* (010)-oriented HO2 surface in Pnnm, from the bulk band edges: ML-DFT-HSE06 ionization potential (IP) 8.54 eV
* GeOS in P213, (110) surface, from the bulk band edges: ML-DFT-r2SCAN ionization potential (IP) 7.28 eV
* Al(OH)3 in P21/c, (100) surface, from the bulk band edges: ML-DFT-HSE06 ionization potential (IP) 7.48 eV
* (010)-oriented CCsNSe surface in Pnma, from the bulk band edges: ML-r2SCAN+rVV10 ionization potential (IP) 5.38 eV